Rough figures, taken from calculations and perturbed at random

{"formula": "quartz-type GeO2", "case": "+2 state of mobile interstitial Co, unpaired electrons: 3", "xc": "approximate r2SCAN", "kinetic barrier to long-range diffusion (along [0 0 1]) [eV]": 0.31}
{"formula": "alpha-quartz SiO2", "case": "C on Si's site next to a vacancy of Si", "xc": "approximate HSE06", "remark": "C_Si–v_Si(-3) may not be converged; C_Si–v_Si(-4) may not be converged; C_Si–v_Si can rearrange into a lower defect", "ε(-3/-4) measured down from the conduction band edge [eV]": 2.49}
{"formula": "bixbyite Y2O3", "case": "Ga interstitial carrying total charge +1", "xc": "approximate HSE06", "hopping barrier for long-range diffusion (in all three dimensions) [eV]": 0.2}
{"formula": "monoclinic ZrO2", "case": "Ta on the Zr site beside Hf on the Zr site", "xc": "approximate HSE06", "complex binding energy with E_F at the conduction band's bottom [eV]": 0.3}
{"formula": "sapphire (Al2O3)", "case": "F_O-F_O complex", "xc": "approximate HSE06", "0/-2 ionization level above the VBM [eV]": 7.59}
{"formula": "2H-WSe2", "case": "Cl_Se-H_i pair", "xc": "approximate HSE06", "binding energy (positive if they attract) (Cl_Se(0) + H_i(0) + e⁻ → Cl_Se–H_i(-1)) [eV]": 1.08}
{"formula": "cubic CaF2", "case": "complex of O in place of one F atom and a Ca vacancy", "xc": "approximate HSE06", "remark": "O_F–v_Ca can rearrange into a lower defect", "fixed-charge binding energy (q = -2) [eV]": 0.48}
{"formula": "bulk 2H-MoS2", "case": "nearest-neighbour pair of Cl substituting for S and one Re atom in place of a host Mo atom", "xc": "approximate HSE06", "remark": "at or just beyond a band edge in HSE06", "ε(0/-1) − E_V [eV]": 1.24}
{"formula": "monoclinic HfO2", "sg": "P21/c", "case": "substitutional fluorine on the oxygen sublattice paired with lutetium at a hafnium site", "xc": "approximate HSE06", "charge-conserving binding energy for F_O(+1) + Lu_Hf(0) → F_O–Lu_Hf(+1) [eV]": 0.53}
{"formula": "β-Si3N4", "case": "B on Si's site next to Si on N's site", "xc": "approximate HSE06", "remark": "B_Si–Si_N can rearrange into a lower defect", "binding energy of the +1 complex [eV]": 2.4}
{"formula": "β-Ga2O3", "case": "Sn_Ga-Sn_Ga pair", "xc": "approximate HSE06", "Fermi-level-dependent binding energy at the host's own trapped hole's level [eV]": -0.95}
{"formula": "diamond cubic Si", "sg": "Fd-3m", "case": "single C interstitial paired with an extra H atom between lattice sites at nearest-neighbour distance", "xc": "approximate HSE06", "+1/0 ionization level above the VBM [eV]": 0.52}